| compound | space group | system | functional | remark | transition level above valence band (0/-1) [eV] |
|---|---|---|---|---|---|
| AgAlS2 | I-42d, tetragonal | V(Ag) center | ML-r²SCAN with HSE06 band edges | further charges may be stable | 0.37 |
| LuYO2(O2) | Cm, monoclinic | F(O) center | ML-r²SCAN with HSE06 band edges | further charges may be stable | 2.11 |
| SnS2 | P-421m | S vacancy | ML-r²SCAN with HSE06 band edges | further charges may be stable | 1.81 |
| Rb3Bi2Cl9 | P-3m1 | Zr on Bi's site | ML-HSE | further charges may be stable | 3.58 |
| BaRuO3 | C2/c, monoclinic | K(Ba) center | ML-HSE | further charges may be stable | 0.28 |
| NdErAg2Se4 | Cmm2, orthorhombic | Mg(Nd) center | ML-HSE | further charges may be stable; 4f levels left out | 0.00 |
| Ag2BeGeSe4 | I-4, tetragonal | Sb(Ge) center | ML-DD-RSH-CAM | further charges may be stable | 1.71 |
| La3YO6 | Ia-3, cubic | Au(Y) center | ML-r²SCAN with HSE06 band edges | further charges may be stable | 2.15 |
| GeS2 | Fdd2, orthorhombic | Ga(Ge) center | ML-DD-RSH-CAM | further charges may be stable | 1.30 |
| Mn3FeRu4 | Pbam, orthorhombic | Ga(Mn) center | ML-HSE | further charges may be stable | 0.65 |
| Rb2CoF5 | C2/c, monoclinic | Zn(Co) center | ML-r²SCAN+rVV10 with HSE06 band edges | further charges may be stable | 3.10 |
| scheelite-type SrZnF4 | - | S(F) center | ML-r²SCAN with HSE06 band edges | further charges may be stable | 3.86 |
| stannite Cu2CdSnTe4 | - | Sb(Te) center | ML-HSE | further charges may be stable | 0.10 |
| RbPt2S3 | R-3m | F on S's site | ML-HSE | further charges may be stable | 1.72 |
| Sc2TeSe2 | Immm, orthorhombic | Cr(Sc) center | ML-r²SCAN+rVV10 with HSE06 band edges | further charges may be stable | 0.76 |
| K2WO4 | C2/m, monoclinic | W(i) center | ML-r²SCAN with HSE06 band edges | further charges may be stable | 5.23 |